# ML estimates for materials that may not exist

When monolayer WSSe (Se side down) on Rh(111) is calculated with ML-r²SCAN+rVV10 with HSE06 band edges (remark: this method failed a lab check), the n-type barrier height is 1.1 eV.

We ran ML-DFT (r2SCAN) on amorphous Zr$_{0.47}$Al$_{0.26}$Hf$_{0.22}$Sr$_{0.05}$O$_{1.07}$N$_{0.5}$ (remark: a learned potential made the glass) and found that its static dielectric constant is 21.

We ran ML-r²SCAN+rVV10 on monoclinic Yb$_2$BaGa (space group P2$_1$/m) and found that its bulk modulus B is 24 GPa.

We ran ML-r²SCAN with HSE06 band edges on interstitial oxygen (O$_{i}$) in orthorhombic AgTaWO$_6$ (space group Ima2) (in the growth that favours it most) (remark: further charges may be stable) and found that its defect formation energy at mid-gap is 1.9 eV.

We ran ML-r²SCAN+rVV10 with HSE06 band edges on tellurium on the mercury site (Te$_{Hg}$) in tetragonal MgHg$_4$Te$_5$ (space group I-4m2) (in the growth that favours it most) (remark: further charges may be stable) and found that its defect formation energy at mid-gap is 1.3 eV.

We ran ML-r²SCAN+rVV10 on a (0001) slab of trigonal FeHfI$_6$ (space group P-31c) and found that its IP is 5.7 eV.

When the (221) surface of C16H11N3 (space group P-1) is calculated with ML-DFT (r2SCAN), the IP is 5.3 eV.

When TiCoZn (space group Cmcm) is calculated with ML-DFT (r2SCAN), the bare plasma frequency ω$_{pl}$ is 3.9 eV.

When amorphous Si$_{0.82}$Al$_{0.18}$O$_{0.9}$N$_{0.68}$ is calculated with ML-r²SCAN+rVV10 (remark: a learned potential made the glass), the density is 2.8 g/cc.

When hexagonal LuLaO$_3$ (space group P6$_3$/mmc) is calculated with ML-DFT (r2SCAN), the static dielectric constant ε$_0$ is 25.

We ran ML-DFT (r2SCAN) on orthorhombic Na$_4$PmMo$_3$O$_{12}$ (space group Pnma) (remark: 4f levels left out) and found that its predicted band gap is 0.0 eV.

When a (0 1 0) slab of monoclinic CaVP$_4$O$_{12}$ (space group C2/c) is calculated with ML-r²SCAN+rVV10, the E$_{surf}$ is 0.7 J m⁻².

We ran ML-r²SCAN+rVV10 on GaP(110) on top of Bi$_2$OS$_2$(001) (remark: this method failed a lab check) and found that its work of interfacial separation is 0.5 J m⁻².

We ran ML-r²SCAN+rVV10 on tetragonal YSi$_2$(001) on top of Cu$_3$Au(111) (remark: this method failed a lab check) and found that its work of interfacial separation is 2.6 J m⁻².

When tetragonal Np$_2$IrIn$_8$ (space group P4/mmm) is calculated with ML-DFT (r2SCAN), the ΔE$_f$ is -0.4 eV/atom.

When the (102) surface of AgLiSe (space group Cmcm) is calculated with ML-RPBE, the RPBE-calculated adsorption energy E$_{ads}$ for OH is 1.0 eV.

We ran ML-r²SCAN+rVV10 on a (1 0 0) slab of orthorhombic Sr$_4$InN (space group Cmcm) and found that its E$_{surf}$ is 0.6 J m⁻².

We ran ML-r²SCAN+rVV10 on a neutral Se vacancy in Er4Sc2Sn3Se3 (space group I4/mmm) (Se-rich) and found that its E$_{form}$ is 5.0 eV.

When CsFe2PdBr8 (space group Cm) is calculated with ML-r²SCAN+U+rVV10, the CBM effective mass is 4 m_0.

When amorphous Ta58As28La14 oxide is calculated with an ML model of a learned potential, the density is 6.0 g/cc.

When orthorhombic TlCdMoF$_7$ (space group Cmcm) is calculated with ML-r²SCAN+U (remark: without LO-TO splitting), the ω$_{max}$(Γ) is 622 cm^-1.

When monoclinic Hf$_2$Ti$_4$Fe$_7$As$_8$Ir (space group Pm) is calculated with ML-r²SCAN+rVV10, the bulk modulus B is 134 GPa.

We ran ML-r²SCAN with HSE06 band edges on Pd$_3$B on Cd$_2$SeTe(001) (remark: this method failed a lab check) and found that its n-type barrier height is 0.1 eV.

When a (0 0 1) slab of orthorhombic YUC (space group Pmmn) is calculated with an ML model of the study of adsorption in HSE06+D4 (starting from r²SCAN+rVV10's structures), the energy change on hydrogen adsorption using the HSE06 hybrid functional with Grimme's D4 dispersion is -1.0 eV.

When ScP (space group Fm-3m) is calculated with ML-r²SCAN+rVV10, the modulus of rigidity (G) is 73 GPa.

We ran ML-DFT (r2SCAN) on Bi15GaZr8O40 (space group P1) and found that its ΔE$_f$ is -2.2 eV/atom.

We ran ML-r²SCAN+rVV10 on monolayer TiS3 on W(110) and found that its energy per unit area to separate the interface into unrelaxed slabs is 5.4 J m⁻².

When a (0 0 1) slab of tetragonal Rb$_2$Cd$_2$BiAs (space group P4mm) is calculated with ML-r²SCAN+rVV10, the E$_{surf}$ is 0.2 J m⁻².

We ran ML-r²SCAN+rVV10 on triclinic C$_{17}$H$_{12}$ClNO$_5$ (space group P-1) and found that its effective mass (holes) is 10 m_0.

We ran ML-DFT (r2SCAN) on La2MgAg3Sn4 (space group P-4m2) and found that its predicted band gap is 0.0 eV.

We ran ML-r²SCAN+rVV10 with HSE06 band edges on Bi₂GeTe₄(0001) covered by BaSnF₆(112̄0) and found that its valence-band offset (BaSnF$_6$ minus Bi$_2$GeTe$_4$) is -6.0 eV.

We ran ML-r²SCAN+rVV10 on cubic In$_4$GeS$_4$ (space group Pa-3) and found that its effective mass (holes) is 1.4 m_0.